Task: estimate the ML-DFT-r2SCAN result for the (102) face of tetragonal ordered CdTe0.25S0.75 in I-42m.
Answer: E_surf 0.37 J/m²

Q: What does ML-DFT-HSE06 give for rhombohedral ScSbS3 in R3m?
A: The estimated energy gap is 1.76 eV.

Task: estimate the ML-r2SCAN+rVV10 result for a film of CuAu(101) on O-terminated PdCoO2(0001) (remark: this method failed a lab check).
Answer: work of separation 2.35 J/m²

Task: estimate the ML-r2SCAN+rVV10 with HSE06 band edges result for P-3m1 MgBe2N2(10-11) on F-43m AlSb(110).
Answer: VBM of MgBe2N2 relative to AlSb -0.96 eV

Q: What does an ML model of the study of adsorption in HSE06 (starting from r2SCAN's structures) give for the (001) surface of Ca2HfO4 in I4/mmm?
A: The HSE06 adsorption energy of O is 2.57 eV.

Task: estimate the ML-DFT-r2SCAN result for crystalline SiTaC2 in contact with a-Al2O3, interfacial oxygen 2 nm⁻² (remark: a learned potential made the glass; this method failed a lab check).
Answer: effective metal work function 4.55 eV

Q: What does ML-r2SCAN with HSE06 band edges give for the Hf2Pd/diamond(110) interface (remark: this method failed a lab check)?
A: The n-type Schottky barrier height is 4.34 eV.

Q: What does ML-r2SCAN+rVV10 give for amorphous Ge35Se46S19 (at.%) (remark: a learned potential made the glass)?
A: The energy of formation ΔE_f is -0.21 eV/atom.

Q: What does ML-DFT-r2SCAN give for ScB2 on 6H-SiC(000-1)?
A: The interfacial energy σ is 0.82 J/m².

Q: What does an ML model of a dielectric-dependent hybrid + SOC give for the β-Al1.5In0.25Ga0.25O3–β-AlIn0.5Ga0.5O3 heterointerface, pseudomorphic on β-Al0.25Ga1.75O3(001) (remark: this method failed a lab check)?
A: The CBM of β-AlIn0.5Ga0.5O3 relative to β-Al1.5In0.25Ga0.25O3 is -0.77 eV.

Q: What does ML-r2SCAN+rVV10 with HSE06 band edges give for a film of Sn(100) on ScPO4(100)?
A: The n-type Schottky barrier height is 2.01 eV.

Task: estimate the ML-r2SCAN+rVV10 with HSE06 band edges result for GeAsSe(001) deposited on Te2O5(001).
Answer: VBM of GeAsSe relative to Te2O5 1.95 eV